ML estimates for possibly hypothetical materials:

Crystal  Theory  Valence band discontinuity ΔE<sub>v</sub> (positive if higher in the film) [eV]
F-43m LiZnN(110) on Pnma SrH2(100)  ML-r2SCAN+rVV10 with HSE06 band edges  1.57
cubic CaF<sub>2</sub>(111) with a cubic Na<sub>2</sub>Se(111) overlayer  ML-r2SCAN+rVV10 with HSE06 band edges  4.92
tetragonal SnO<sub>2</sub>(100) with an orthorhombic CaSnO<sub>3</sub>(001) overlayer, lattice match 2  ML-r2SCAN+rVV10 with HSE06 band edges  -0.39
Pna21 ZnCl2(100) on Fd-3m ZnAl2S4(110)  ML-r2SCAN+rVV10 with HSE06 band edges  -1.29
cuprite Cu<sub>2</sub>O(111) with a tetragonal CuAlSe<sub>2</sub>(110) overlayer  ML-r2SCAN+rVV10 with HSE06 band edges  -0.06
Fm-3m BaF2(111) on Pnma CsPbBr3(010)  ML-r2SCAN+rVV10 with HSE06 band edges  -4.09
anosovite-type Ta<sub>3</sub>N<sub>5</sub>(001) with a cubic In<sub>2</sub>O<sub>3</sub>(110) overlayer  ML-r2SCAN+rVV10 with HSE06 band edges  -1.89
P-3m1 SrMg2Bi2(0001) on P63mc CdS(10-10)  ML-r2SCAN+rVV10 with HSE06 band edges  2.01
cubic Xe(111) with a trigonal ZrS<sub>2</sub>(0001) overlayer  ML-r2SCAN+rVV10 with HSE06 band edges  1.16
cubic MgS(100) with a cubic PbSe(100) overlayer, lattice match 2  ML-r2SCAN+rVV10 with HSE06 band edges  1.45
tetragonal Sr<sub>4</sub>P<sub>2</sub>O(101) with a tetragonal MgF<sub>2</sub>(110) overlayer  ML-r2SCAN+rVV10 with HSE06 band edges  -6.55
orthorhombic ZnGeN<sub>2</sub>(010) with a loellingite FeAs<sub>2</sub>(010) overlayer  ML-r2SCAN+rVV10 with HSE06 band edges  1.14
wurtzite-kesterite Ag<sub>2</sub>ZnSiS<sub>4</sub>(010) with a hexagonal MnTe(10-10) overlayer  ML-r2SCAN+rVV10 with HSE06 band edges  1.28
cubic Ge(110) with a tetragonal SnO(001) overlayer, lattice match 2  ML-r2SCAN+rVV10 with HSE06 band edges  -0.29
monoclinic Rb<sub>2</sub>PaF<sub>7</sub>(20-1) with an orthorhombic Cd<sub>2</sub>GeAs<sub>4</sub>(100) overlayer  ML-r2SCAN+rVV10 with HSE06 band edges  5.20
tetragonal SrS<sub>2</sub>(001) with a cubic ZnSe(110) overlayer  ML-r2SCAN+rVV10 with HSE06 band edges  -0.48